Machine-learning estimates for materials that may not exist (not simulated directly).

| Crystal | Space group | Functional | Result |
|---|---|---|---|
| Th2NbPt4Zn3 | #115 | ML-r2SCAN | real part of the dielectric constant at a wavelength of 633 nm -2.7 |
| La8Sn5Bi | #82 | ML-r2SCAN | imaginary part of the interband dielectric function at 1 eV 21.3 |